Estimates, from a fitted model

For each compound: ML-estimated band gap [eV]; ML-estimated elastic modulus E [GPa]; ML-estimated heat conductivity [W/(m K)]; ML-estimated shear modulus [GPa]
K0.92Cs0.08H = 4.9 23 3.12 9.5
Cu3NbS3.95Se0.05 = 2.6 62 3.86 25.3
monoclinic PrP5 (P21/m, no. 11) = 0.65 74 3.57 30.5
K2ZnO2 = 3.7 51 2.47 18.9
Ba2Ga2As4S15 = 2.6 35 1.04 13.4
RbMnH3I6 = 3.5 13 0.65 5.1
Cs3K2AlSb2Te7 = 1.2 17 0.377 6.7
RbAuCO3F = 2.6 37 1.28 14.1
ZnGa2TeSe3 = 2.2 64 2.55 25.3
Hg0.08TePb1.92Se = 0.26 62 1.06 24.2
Co3Sn0.5Ge1.5S2 = 0.40 170 2.48 66
Sr0.25Cd0.75Se = 2.1 50 1.20 18.7
Be2SiPb3O7 = 3.6 90 1.78 34.2
Br8Ta4Te9 = 0.9 35 1.31 13.4
hexagonal LiCs2Sb (P63/mmc, no. 194) = 1.3 16 0.79 6.2
Ba3InHSe4 = 2.1 45 0.73 18.1